These calculated values have been blurred a little, so none is exact

crystal  case  functional  remark  result
α-quartz SiO2  complex of substitutional fluorine on the oxygen sublattice and tin replacing a silicon atom  approximate HSE06  the host may rearrange around F_O–Sn_Si(-1)  binding energy of the pair in charge state -1 2.4 eV
3C-SiC  Si monovacancy directly beside the Al-on-Si substitution  approximate HSE06  Al_Si–v_Si(+1) can rearrange into a lower defect; Al_Si–v_Si(0) can rearrange into a lower defect; Al_Si–v_Si can rearrange into a lower defect  +1/0 charge-state transition energy above the VBM 0.02 eV
β-Si3N4  complex of a Si_N substitution and a vacancy on the nitrogen site  approximate HSE06  -  energy gain upon Si_N(-1) + v_N(-1) → Si_N–v_N(-2) 1.53 eV